Properties predicted by machine learning for real and hypothetical materials (not first-principles results).

With ML-r2SCAN+rVV10, we obtain for O1 Ra5 Se4 (No. 79) (remark: without LO-TO splitting) a highest-frequency Γ mode without LO–TO splitting of 204 cm⁻¹.
With ML-r2SCAN+U+rVV10, we obtain for Rb3Pu2Bi3Br6Cl6 (I-4m2) a formation energy per atom of -1.7 eV/atom.
With ML-r²SCAN, we obtain for the K1 P1 Pd1 S4(210) surface (No. 136) an ionisation energy of 5.4 eV.
With ML-r2SCAN with HSE06's shift, we obtain for Ge69Si31 glass (at.%) (remark: a learned potential made the glass; this method failed a lab check) a predicted Tauc gap of 0.8 eV.
Calculations on the Bi2 Ca1 O10 Sc1 Te2(001) surface (No. 2) with ML-r²SCAN yield an ionisation energy of 4.7 eV.
With ML-r²SCAN, we obtain for Mg2AuIn8 (F-43m) a free-carrier plasma frequency of 6.6 eV.
With ML-r²SCAN, we obtain for the Ba–V antisite pair in Ba1 V2 (No. 189) (charge: 0) a formation energy of a pair of neighbouring anti-site defects of 2.9 eV.
With ML-r2SCAN+rVV10, we obtain for the Os(0001)/Al-terminated Ta2AlC(0001) (211 MAX structure) interface (remark: this method failed a lab check) a work of separation of 4.9 J m-2.
With ML-r2SCAN+rVV10, we obtain for Cs1 K2 O16 Re4 Tl1 (No. 12) a conduction-band effective mass of 7 m_0.
With ML-r²SCAN, we obtain for As1 Sb1 Sr2 Zn1 (No. 36) an electronic part of the relative permittivity at the r²SCAN level of 9.
With ML-HSE06 + spin-orbit coupling, we obtain for the AlGaAs (Al fraction 0.5)/CdMgSe (Cd fraction 0.125) heterojunction on a (001) InP substrate (remark: this method failed a lab check) a barrier height for holes going from Al0.5Ga0.5As to Cd0.125Mg0.875Se of 1.6 eV.
With ML-r2SCAN+rVV10 with HSE06 band edges, we obtain for the point defect H_i in zinc telluride (No. 216) (remark: further charges may be stable) a transition level ε(1+/0) measured from the VBM of 1.0 eV.